Formula, Symmetry, Theory, Interband ε2 (1 eV)
Ca2 Ta8 Zn1, C2/m, ML-DFT-r2SCAN, 42.1
LaScPbW3, Fmm2, ML-DFT-r2SCAN, 32.9
Ga2 Ge1 Rh2, P-3m1, ML-DFT-r2SCAN, 15.0
Ag4 Ga1 Pt4, C2/m, ML-r2SCAN+rVV10, 28.4
ScTiPtGa, Amm2, ML-DFT-r2SCAN, 36.2
Mo1 Sn4 Zr1, Immm, ML-DFT-r2SCAN, 30.7
Ir2 Pd5, C2/c, ML-DFT-r2SCAN, 78
Cu1 S4 Si1, P2/c, ML-DFT-r2SCAN, 5.59
Al1 In5 Nb1 Sn2 Ti4, P3, ML-DFT-r2SCAN, 36.5
Cu4 Sc1 Zn8, I4/mmm, ML-DFT-r2SCAN, 45.8
Cu1 Ni4 P3 Y2, R3, ML-DFT-r2SCAN, 29.1
Sn3 Y4 Zn1, Pmm2, ML-DFT-r2SCAN, 19.7
N1 Si3 Sm5, P6_3/mcm, ML-DFT-r2SCAN, 21.7
As1 Nb5 Sn2, I4/mcm, ML-DFT-r2SCAN, 36.8
Au8 Ga1 Ir2, C2/m, ML-DFT-r2SCAN, 44.2
Co3 Ge16 K2 Zr15, C2, ML-DFT-r2SCAN, 27.1
Au2 Fe3 Mg1 Mn6 Te2, Cmcm, ML-DFT-r2SCAN, 25.7
Ag1 Co4 Ge4 La2 Rh15, Amm2, ML-DFT-r2SCAN, 49.3
Ba4 F1 Mn2 O11 Sb1 Ta1, I4mm, ML-DFT-r2SCAN, 1.25
BaCaPd2Zn2, P-3m1, ML-DFT-r2SCAN, 22.8
Hf2 Nb1 Zr1, Imm2, ML-DFT-r2SCAN, 45.9
Fe12 K1 Sn6, P-31m, ML-DFT-r2SCAN, 27.3
La4 Mg1 Zn2, R-3m, ML-DFT-r2SCAN, 37.0
Ba3Ta2Zn3Sn9Pt10, P-4m2, ML-DFT-r2SCAN, 26.7